{"formula": "La0.5Y0.5Al0.25Sc0.75O3/Sr0.5Ca0.5Zr0.75Ti0.25O3 on SrHfO3(001)", "xc": "an ML model of a dielectric-dependent hybrid + SOC", "remark": "this method failed a lab check", "electron barrier from the first layer into the second [eV]": -1.78}